Estimates from a network trained on simulations.

When brookite-structured TiO2(110) covered by CoAl(110) is calculated with ML-r2SCAN+rVV10 (remark: this method failed a lab check), the work of separation is 1.19 J/m². We ran ML-r2SCAN+rVV10 on Ni2Si(100) covered by W(110) (remark: this method failed a lab check) and found that its work of separation is 4.65 J/m². When PbF2(111) covered by Hf(0001) is calculated with ML-r2SCAN+rVV10 (remark: this method failed a lab check), the work of separation is 2.34 J/m². We ran ML-r2SCAN+rVV10 on C-terminated WC(0001) covered by Bi(0001) (remark: this method failed a lab check) and found that its work of separation is 1.60 J/m². When Ta2B(101) covered by Fe(110) is calculated with ML-r2SCAN+rVV10 (remark: this method failed a lab check), the work of separation is 4.61 J/m². We ran ML-r2SCAN+rVV10 on Rh(001) on TaC(001) (rock salt structure) (remark: this method failed a lab check) and found that its work of separation is 4.08 J/m². We ran ML-r2SCAN+rVV10 on Al(001) on Sr-ended SrSnO3(010) (orthorhombic perovskite structure) (remark: this method failed a lab check) and found that its work of separation is 1.07 J/m². We ran ML-r2SCAN+rVV10 on Sr2TiO4(001) covered by Hf(0001) (remark: this method failed a lab check) and found that its work of separation is 1.64 J/m². When Zn(0001) on Al-ended Ti3AlC2(0001) (312 MAX structure) is calculated with ML-r2SCAN+rVV10 (remark: this method failed a lab check), the work of separation is 1.74 J/m². We ran ML-r2SCAN+rVV10 on LiYF4(101) covered by Bi(0001) (remark: this method failed a lab check) and found that its work of separation is 0.20 J/m². When TiN(001) on MgWO4(−111) (wolframite structure) is calculated with ML-r2SCAN+rVV10 (remark: this method failed a lab check), the work of separation is 1.10 J/m². When Ir(001) on Ti-ended Ti5Si3(0001) (Mn5Si3 structure) is calculated with ML-r2SCAN+rVV10 (remark: this method failed a lab check), the work of separation is 5.52 J/m². When K-terminated KMgF3(001) covered by CoAl(110) is calculated with ML-r2SCAN+rVV10 (remark: this method failed a lab check), the work of separation is 0.27 J/m². We ran ML-r2SCAN+rVV10 on Pt(001) on Ti-ended Ti5Si3(0001) (Mn5Si3 structure) (remark: this method failed a lab check) and found that its work of separation is 5.41 J/m². We ran ML-r2SCAN+rVV10 on Al-terminated AlB2(0001) covered by Cu(001) (remark: this method failed a lab check) and found that its work of separation is 3.20 J/m². When ZnTiO3(0001) covered by Cu(001) is calculated with ML-r2SCAN+rVV10 (remark: this method failed a lab check), the work of separation is 1.19 J/m². We ran ML-r2SCAN+rVV10 on Li3PO4(010) covered by Sn(100) (remark: this method failed a lab check) and found that its work of separation is 0.34 J/m². We ran ML-r2SCAN+rVV10 on N-terminated tungsten carbide-structured TaN(0001) covered by Rh(111) (remark: this method failed a lab check) and found that its work of separation is 3.37 J/m². When Ti-terminated Ti2AlC(0001) covered by Bi(0001) is calculated with ML-r2SCAN+rVV10 (remark: this method failed a lab check), the work of separation is 1.96 J/m². When KCl(001) covered by Cd(0001) is calculated with ML-r2SCAN+rVV10 (remark: this method failed a lab check), the work of separation is 0.27 J/m². We ran ML-r2SCAN+rVV10 on Al-terminated Ti2AlN(0001) covered by CuAu(101) (remark: this method failed a lab check) and found that its work of separation is 3.07 J/m². We ran ML-r2SCAN+rVV10 on CeO2(111) covered by Rh(111) (remark: this method failed a lab check) and found that its work of separation is 1.79 J/m². We ran ML-r2SCAN+rVV10 on Tl(0001) on B-ended MgB2(0001) (aluminium diboride structure) (remark: this method failed a lab check) and found that its work of separation is 1.89 J/m². We ran ML-r2SCAN+rVV10 on Sn(100) on Ta-ended Ta2N(10−11) (ε-Fe2N structure) (remark: this method failed a lab check) and found that its work of separation is 3.28 J/m².